All results below come from a machine-learned surrogate that estimates what the named method would give; none is a calculation or measurement. Some random noise has been added.

If ML-HSE06 is used for the nearest-neighbour pair of the Br-on-S substitution and the Ni adatom in monolayer MoS2 (remark: all defects neutral), the resulting defect-defect binding energy is about 0.7 eV.
For the defect-defect binding energy of a complex of one As atom in place of a host B atom and a vacant N site at nearest-neighbour separation in BN (P63/mmc) (remark: all defects neutral), ML-HSE06 yields 4.91 eV.
For S occupying one O site and a single Ti atom replacing Hf on neighbouring sites in HfO2 (Pca21), ML-HSE06 gives the defect-pair binding energy (all species neutral, positive for attraction) as 1.4 eV.
Within ML-HSE06, the defect-defect binding energy for rutile TiO2 containing one Cr atom in an interstitial position and the Nb_i defect as nearest neighbours (remark: all defects neutral) comes to about -0.13 eV.
